Estimates, from a fitted model

compound | ML-estimated longitudinal sound velocity [km/s]
Mg₃Ga₂Ge₃O₁₂ 7.2
NaCl0.9I0.1 (Fm-3m) 4.1
GeH3Cl 2.7
Ba₀.₉₂Ni₄Sb₅.₇₄Sn₆.₂₆ 4.3
Ce₂GeO₄ 5.1
Y6Mn2Al3Rh3 4.7
YMoPb 4.0
Ba₃Al₂P₄ 4.5
LuNi0.86Co0.14Sb 4.5
Ir₀.₄Pd₀.₆ 4.8
Tl(NiO)₂ 3.7
La₉Al₃Ir 3.3
SiMo2 6.9